Surrogate-model predictions

surrogate r2SCAN+rVV10 gives AlSb (111)B on top of GaSb (111)A a separation work of 2.1 J/m2.
surrogate r2SCAN+rVV10 gives P4/mmm FePd(101) on P-31m SrSb2O6(11-20) (remark: this method failed a lab check: work of separation) a separation work of 2.2 J/m2.
surrogate r2SCAN+rVV10 gives AlP (111)A on top of Li₂S (111) a separation work of 1.1 J/m2.
surrogate r2SCAN+rVV10 gives Cr (110) bonded to YF₃ (001) (remark: this method failed a lab check: a work of adhesion's change between two substrates) an ideal work of separation (W_sep) of 0.9 J/m2.